triclinic B₆H₇ClN₂S [P-1] / ML-r²SCAN / r2SCAN gap without the coupling: 3.67 eV
monoclinic AgCaAs₂O₆ [C2/c] / ML-r²SCAN / r2SCAN gap without the coupling: 0.84 eV